These calculated values have been blurred a little, so none is exact.

If approximate HSE06 is used for the (Si_Al + Zn_Al) complex in α-Al₂O₃, the resulting binding energy Eb (energy cost of separating the pair) for neutral pair from neutral constituents is about 7.4 eV.
What does approximate HSE06 give for the binding energy Eb (energy cost of separating the pair) for neutral pair from neutral constituents of the (O_Se + Ta_W) complex in 2H-WSe₂? 0.54 eV.
Within approximate HSE06, the binding energy Eb (energy cost of separating the pair) for neutral pair from neutral constituents for the (P_Ge + Oᵢ) complex in zincblende Si₀.₅Ge₀.₅ (an ordered alloy) comes to about 0.94 eV.
This section concerns the (P_C + V_C) complex in 4H-SiC, whose binding energy Eb (energy cost of separating the pair) for neutral pair from neutral constituents in approximate HSE06 is about 2.34 eV.
As for the (La_Hf + Si_Hf) complex in zircon-type HfSiO₄, the binding energy Eb (energy cost of separating the pair) for neutral pair from neutral constituents with approximate HSE06 comes out at about 0.52 eV.
In this work, the binding energy Eb (energy cost of separating the pair) for neutral pair from neutral constituents for the (O_As + Zn_Ga) complex in cubic GaAs at the approximate HSE06 level is 1.61 eV.
Estimated binding energy Eb (energy cost of separating the pair) for neutral pair from neutral constituents for a vacancy of O next to interstitial H in cubic Y2O3 (Ia-3) (remark: the atom fills the vacancy) (approximate HSE06): about 3.06 eV.
The binding energy Eb (energy cost of separating the pair) for neutral pair from neutral constituents for the (C_O + Cuᵢ) complex in corundum (Al₂O₃) (remark: a level of C_O–Cu_i may be missing), according to approximate HSE06, is about 6.1 eV.
For the (As_Ge + B_Ge) complex in diamond-cubic Ge, we find the approximate HSE06 binding energy Eb (energy cost of separating the pair) for neutral pair from neutral constituents to be 0.6 eV.
If approximate HSE06 is used for S on As's site next to Zn on Ga's site in zinc-blende GaAs (F-43m), the resulting binding energy Eb (energy cost of separating the pair) for neutral pair from neutral constituents is about 1.80 eV.
For As on N's site next to Mn on Ga's site in wurtzite GaN (P63mc), the binding energy Eb (energy cost of separating the pair) for neutral pair from neutral constituents expected from approximate HSE06 is about 0.76 eV.
Based on approximate HSE06, the binding energy Eb (energy cost of separating the pair) for neutral pair from neutral constituents for Be on Ga's site next to a vacancy of N in wurtzite GaN (P63mc) is estimated at about 4.03 eV.
Question: For the (In_Ga + Liᵢ) complex in wurtzite GaN (P6₃mc), what is the binding energy Eb (energy cost of separating the pair) for neutral pair from neutral constituents in approximate HSE06? Answer: -0.03 eV.
Approximate HSE06 puts the binding energy Eb (energy cost of separating the pair) for neutral pair from neutral constituents for the (Mg_Hf + Ti_Hf) complex in ordered Hf₀.₅Zr₀.₅O₂ (Pc, an ordered alloy) (remark: the host may rearrange around Mg_Hf(0)) at -0.06 eV.
Note that the approximate HSE06 binding energy Eb (energy cost of separating the pair) for neutral pair from neutral constituents for Be on C's site next to interstitial H in C (Fd-3m) is 4.12 eV.
For the (Ca_Hf + Ca_Hf) complex in monoclinic HfO₂ (remark: the host may rearrange around Ca_Hf–Ca_Hf(0); the host may rearrange around Ca_Hf(0)), approximate HSE06 gives the binding energy Eb (energy cost of separating the pair) for neutral pair from neutral constituents as about 0.64 eV.
With the approximate HSE06 functional, the binding energy Eb (energy cost of separating the pair) for neutral pair from neutral constituents for the (N_O + V_Cu) complex in cuprite (Cu₂O) (remark: the host may rearrange around v_Cu(0)) works out to -0.58 eV.
